Surrogate-model predictions for materials that may not exist:

When CaTeO4 (P2/c) (at 300 K) is calculated with ML-r2SCAN, the isotopically pure lattice thermal conductivity is 5.0 W/(m K).
When Cd2GeS4 (I-4) (for T = 300 K) is calculated with ML-r2SCAN+rVV10, the isotopically pure lattice thermal conductivity is 4.7 W/(m K).
When NiAl2ZnO5 (I4/mcm) (temperature: 300) is calculated with ML-r2SCAN, the mean lattice thermal conductivity with one isotope of each element at 300 K by the Boltzmann equation in r2SCAN is 14.5 W/(m K).
When ZnSiAsP (I212121) (at 300 K) is calculated with ML-r2SCAN, the isotopically pure lattice thermal conductivity is 20.9 W/(m K).
We ran ML-r2SCAN on Fr6CuAl4O10 (P-1) (for T = 300 K) and found that its isotopically pure lattice thermal conductivity is 0.91 W/(m K).
When Zn5Sn2PdO13 (P4/ncc) (at 300 K) is calculated with ML-r2SCAN, the isotopically pure lattice thermal conductivity is 4.0 W/(m K).
We ran ML-r2SCAN+U on CsNaThF6 (Cc) (for T = 300 K) and found that its isotopically pure lattice thermal conductivity is 0.84 W/(m K).
When RbBS2 (Fddd) (for T = 300 K) is calculated with ML-r2SCAN+rVV10, the isotopically pure lattice thermal conductivity is 0.86 W/(m K).
When Mg4SnAs4 (Pnma) (for T = 300 K) is calculated with ML-r2SCAN+rVV10, the isotopically pure lattice thermal conductivity is 1.43 W/(m K).
We ran ML-r2SCAN+rVV10 on MgZn4Se5 (Cmc2_1) and found that its mean lattice thermal conductivity with one isotope of each element at 300 K by the Boltzmann equation in r2SCAN is 12.0 W/(m K).
We ran ML-r2SCAN+U on Sc2NiPdO6 (R3) (for T = 300 K) and found that its isotopically pure lattice thermal conductivity is 13.4 W/(m K).
When K4Li2ZnGeS8 (Cmc2_1) (temperature: 300) is calculated with ML-r2SCAN, the mean lattice thermal conductivity with one isotope of each element at 300 K by the Boltzmann equation in r2SCAN is 0.72 W/(m K).
We ran ML-r2SCAN on GdGe9Bi6RuO31 (P6_3/m) (for T = 300 K) and found that its isotopically pure lattice thermal conductivity is 1.33 W/(m K).
When Cd2SeTe (P-42m) is calculated with ML-r2SCAN+rVV10, the mean lattice thermal conductivity with one isotope of each element at 300 K by the Boltzmann equation in r2SCAN is 3.7 W/(m K).
We ran ML-r2SCAN+U on ScCoO3 (Pnma) (at 300 K) and found that its isotopically pure lattice thermal conductivity is 9.4 W/(m K).
We ran ML-r2SCAN+rVV10 on As2S3 (P2_1/c) and found that its mean lattice thermal conductivity with one isotope of each element at 300 K by the Boltzmann equation in r2SCAN is 3.2 W/(m K).
When SrLaBO4 (P3) (for T = 300 K) is calculated with ML-r2SCAN, the isotopically pure lattice thermal conductivity is 1.89 W/(m K).
When Cu2ZnSiSe2I2 (Ama2) (temperature: 300) is calculated with ML-r2SCAN+rVV10, the mean lattice thermal conductivity with one isotope of each element at 300 K by the Boltzmann equation in r2SCAN is 1.51 W/(m K).
When CaB2O4 (Pa-3) (at 300 K) is calculated with ML-r2SCAN, the isotopically pure lattice thermal conductivity is 2.69 W/(m K).
When ZrVO4 (Cm) (at 300 K) is calculated with ML-r2SCAN+U, the isotopically pure lattice thermal conductivity is 7.1 W/(m K).
We ran ML-r2SCAN on Cd3Be17O20 (Pmm2) (temperature: 300) and found that its mean lattice thermal conductivity with one isotope of each element at 300 K by the Boltzmann equation in r2SCAN is 16.9 W/(m K).
When LiSbO3 (R-3) is calculated with ML-r2SCAN, the mean lattice thermal conductivity with one isotope of each element at 300 K by the Boltzmann equation in r2SCAN is 8.0 W/(m K).
When Bi3TeBr7 (P3m1) (for T = 300 K) is calculated with ML-r2SCAN+rVV10, the isotopically pure lattice thermal conductivity is 0.67 W/(m K).
We ran ML-r2SCAN+rVV10 on Fr2ReI3F2 (C2) (for T = 300 K) and found that its isotopically pure lattice thermal conductivity is 0.40 W/(m K).